Task: estimate the ML-r²SCAN result for the neutral point defect V_P in orthorhombic Al4P3 (Cmcm, no. 63) (P-rich regime).
Answer: defect formation enthalpy ΔHf 2.91 eV